Machine-learning estimates, not calculations

Task: estimate the ML-HSE06 result for a nitrogen–oxygen divacancy in sinoite (disilicon dinitride oxide) (remark: shallow levels aren't counted).
Answer: transition level above valence band (+3/+1) 0.7 eV

Task: estimate the ML-predicted HSE06 result for interstitial O next to interstitial vanadium (V, which isn't a vacancy) in monoclinic HfO2 (space group P21/c).
Answer: binding energy (positive if they attract) (O_i(0) + vanadium_i(+3) → O_i–vanadium_i(+3)) 0.33 eV

Q: What does ML-estimated HSE06 give for B on Si's site next to interstitial Cu in α-quartz SiO2 (space group P3221) (remark: shallow levels aren't counted)?
A: The transition level above valence band (0/-2) is 6.86 eV.

Q: What does ML-HSE06 give for the complex formed by a C dopant on an O site and the F interstitial in beta-gallium(III) oxide (space group C2/m)?
A: The binding energy (positive if they attract) (Fermi level at the host's own trapped hole's level) is 0.97 eV.

Q: What does ML-estimated HSE06 give for the complex formed by an Al-on-O antisite and a Mn dopant on an Al site in theta-aluminum oxide (space group C2/m)?
A: The binding energy (positive if they attract) (Al_O(+1) + Mn_Al(-1) → Al_O–Mn_Al(0)) is 2.05 eV.

Q: What does surrogate HSE06 give for the complex formed by a Na dopant on a B site and a Se dopant on a N site in h-boron nitride?
A: The binding energy (positive if they attract) (Na_B(-1) + Se_N(+1) → Na_B–Se_N(0)) is 2.73 eV.

Q: What does surrogate HSE06 give for the complex formed by a Be dopant on an In site and a Mg dopant on a Ga site in IGZO (InGaZnO4) (space group P2/m) (chemically ordered alloy) (remark: shallow levels aren't counted)?
A: The transition level above valence band (0/-1) is 0.82 eV.

Task: estimate the ML-predicted HSE06 result for the complex formed by a Mg dopant on a Ga site and a Ga-site vacancy in gallium nitride (GaN).
Answer: binding energy (positive if they attract) (between neutral defects) 1.15 eV

Task: estimate the ML-r2SCAN result for migration of the Al interstitial in zinc oxide (ZnO) (+1 charge state).
Answer: migration barrier 1.12 eV

Task: estimate the ML-r2SCAN result for migration of the Mo interstitial in 4H-silicon carbide (+4 charge state).
Answer: migration barrier 2.63 eV

Q: What does estimated HSE06 give for the complex formed by I on a lattice site and In on a lattice site in germanium (Ge) (remark: shallow levels aren't counted)?
A: The transition level above valence band (+1/0) is 0.62 eV.

Q: What does ML-HSE06 give for C on Al's site next to C on N's site in wurtzite AlN (space group P63mc)?
A: The binding energy (positive if they attract) (C_Al(+1) + C_N(-1) → C_Al–C_N(0)) is 2.55 eV.

Q: What does estimated HSE06 give for the complex formed by Se on a lattice site and the Mn interstitial in silicon (Si)?
A: The binding energy (positive if they attract) (Fermi level at the conduction band's bottom) is 1.05 eV.

Q: What does ML-HSE06 give for the complex formed by a Cd dopant on a W site and a Lu dopant on a W site in tungstenite (tungsten disulfide) (space group P63/mmc)?
A: The binding energy (positive if they attract) (Fermi level at the conduction band's bottom) is -1.13 eV.

Task: estimate the estimated HSE06 result for the complex formed by an Al dopant on a Si site and a Ta dopant on a Si site in β-silicon nitride.
Answer: binding energy (positive if they attract) (Al_Si(-1) + Ta_Si(0) → Al_Si–Ta_Si(-1)) 0.08 eV

Task: estimate the ML-estimated HSE06 result for the complex formed by an As dopant on an O site and the Cl interstitial in bixbyite indium(III) oxide.
Answer: binding energy (positive if they attract) (As_O(-1) + Cl_i(+1) → As_O–Cl_i(0)) 0.77 eV

Task: estimate the ML-estimated HSE06 result for Al on Ga's site next to Li on Ga's site in zinc-blende GaAs (space group F-43m) (remark: shallow levels aren't counted).
Answer: transition level above valence band (-1/-2) 0.32 eV

Q: What does ML-r2SCAN give for migration of the Br interstitial in zincblende zinc sulphide (-1 charge state)?
A: The migration barrier is 0.95 eV.

Q: What does surrogate HSE06 give for the complex formed by a La dopant on a Be site and the Co interstitial in wurtzite beryllium oxide (remark: shallow levels aren't counted)?
A: The transition level above valence band (+1/0) is 6.48 eV.

Task: estimate the ML-predicted HSE06 result for the complex formed by a F dopant on a P site and the Ni interstitial in gallium phosphide (GaP).
Answer: binding energy (positive if they attract) (F_P(+2) + Ni_i(0) → F_P–Ni_i(+2)) 0.57 eV

Task: estimate the surrogate HSE06 result for the complex formed by a Mn dopant on a Sn site and the Ni interstitial in tetragonal rutile tin dioxide.
Answer: binding energy (positive if they attract) (between neutral defects) 1.37 eV

Q: What does estimated HSE06 give for La on Sc's site next to Zr on Sc's site in cubic Sc2O3 (space group Ia-3)?
A: The binding energy (positive if they attract) (La_Sc(+1) + Zr_Sc(+1) → La_Sc–Zr_Sc(+2)) is -0.11 eV.

Q: What does ML-estimated r2SCAN give for migration of the C interstitial in zinc telluride (ZnTe) (+2 charge state)?
A: The migration barrier is 0.7 eV.

Q: What does ML-estimated r2SCAN give for migration of the Ga interstitial in rhombohedral LAO (+3 charge state)?
A: The migration barrier is 0.9 eV.